# Machine-learning estimates for possibly hypothetical materials (not calculations)

According to ML-DFT (r2SCAN), La2CTi in P-6m2 has a sunlight absorbed by an opaque piece of 42.1 %.
According to ML-DFT (r2SCAN), HfTaNi6 in P-6m2 has a sunlight absorbed by an opaque piece of 41.7 %.
According to ML-DFT (r2SCAN), YMgPd4Ga2 in P4/mmm has a sunlight absorbed by an opaque piece of 35.8 %.
According to ML-DFT (r2SCAN), GdCu2Si2Ni2 in P-3m1 has a sunlight absorbed by an opaque piece of 41.3 %.
According to ML-DFT (r2SCAN), Ir3In2Cu in P-3m1 has a sunlight absorbed by an opaque piece of 42.0 %.
At the ML-DFT (r2SCAN) level, Sc2N3 in P-3m1 shows a sunlight absorbed by an opaque piece of 54.0 %.
According to ML-DFT (r2SCAN), Mg5Se in R32 has a sunlight absorbed by an opaque piece of 24.5 %.
At the ML-DFT (r2SCAN) level, Mo4CuZnN2 in P-6m2 shows a sunlight absorbed by an opaque piece of 39.7 %.